These notes report only estimates from a machine-learned model of what the named methods would give, not calculations or measurements. Some random noise has been added.

Checked the ML-predicted DFT (r2SCAN) segregation energy per dopant atom for Mg occupying one Si site at the interface that Si (110) forms with NiAl (remark: an idealized interface) and got -3.14 eV.
We consider a single O interstitial at the interface of a-Y2O3 on Si (001) (remark: an idealized interface; a learned potential made the glass), for which the ML-predicted DFT (r2SCAN) interface segregation energy (lowest-energy interface site minus semiconductor bulk site) is -1.6 eV.
Note that the ML-predicted DFT (r2SCAN) segregation energy per dopant atom for substitutional P at an interface site in the TaGe2/Si (001) stack (remark: an idealized interface) is -1.0 eV.
Within the ML-predicted DFT (r2SCAN) approximation, the interfacial dopant segregation energy for an interface between ZrSi2 and Ge (110) containing the Mn_i defect (remark: an idealized interface) takes the value about -4.8 eV.
What does ML-predicted DFT (r2SCAN) give for the energy of segregation (dopant at the optimal interface site minus dopant in the semiconductor) of a single N interstitial at the interface of VRh3 on Si (111) (remark: an idealized interface)? -1.32 eV.
Our ML-predicted DFT (r2SCAN) estimate of the interfacial dopant segregation energy for the S_i defect at the interface that SiGe (001) forms with NiGa (remark: an idealized interface) is -1.4 eV.
Modelling S at a site normally held by Si where Gd5Si3 meets Si (111) (remark: an idealized interface) with ML-predicted DFT (r2SCAN), one finds that the interfacial segregation energy is -4.6 eV.
For reference, the ML-predicted DFT (r2SCAN) segregation energy (dopant energy at the best interface site minus that inside the semiconductor) for the Al interstitial at the plane of contact between Ti and Si (001) (remark: an idealized interface) is about -2.24 eV.
According to ML-predicted DFT (r2SCAN), the bulk-to-interface segregation energy for an extra Co atom between lattice sites at the junction of Nb4N5 (relaxed from COD 1539323) and Si (001) (remark: an idealized interface) equals -0.98 eV.
Based on ML-predicted DFT (r2SCAN), the dopant segregation energy for the Ag_i defect where Yb3Si5 meets Ge (001) (remark: an idealized interface) is estimated at about -1.5 eV.
With ML-predicted DFT (r2SCAN), the best-site segregation energy (interface minus semiconductor interior) for a single Zr interstitial at the interface between Nb3Ga and Si (111) (remark: an idealized interface) is about -3.5 eV.
The ML-predicted DFT (r2SCAN) segregation energy per dopant atom for the Gd3Si5 (AlB2 type with ordered vacancies)/Ge (001) heterointerface hosting interstitial Fe (remark: an idealized interface) is -3.34 eV.
Modelling a single Li interstitial at the plane of contact between HfZn2 and Si (001) (remark: an idealized interface) with ML-predicted DFT (r2SCAN), one finds that the segregation energy (dopant energy at the best interface site minus that inside the semiconductor) is about -0.5 eV.
For the Fe_i defect at the interface between a-In0.9P0.1O1.6 and Si (001) (remark: an idealized interface; a learned potential made the glass), the ML-predicted DFT (r2SCAN) interface segregation energy (referenced to the dopant inside the semiconductor, negative if the best interface site attracts it) is -0.1 eV.
Next is Mg occupying one Si site at the interface that Si (110) forms with Lu (remark: an idealized interface), where ML-predicted DFT (r2SCAN) puts the segregation energy (minimum dopant energy over interface sites minus its energy within the semiconductor) at about -2.5 eV.
ML-predicted DFT (r2SCAN) puts the segregation energy per dopant atom for one Ta atom in an interstitial position located at the Si (110)/YIn3 boundary (remark: an idealized interface) at -1.5 eV.
Method: ML-predicted DFT (r2SCAN); property: best-site segregation energy; structure: a single Al interstitial at the boundary between Ge (001) and a film of a-Zr0.8Sc0.2O1.9 (remark: an idealized interface; a learned potential made the glass); value: -5.05 eV.
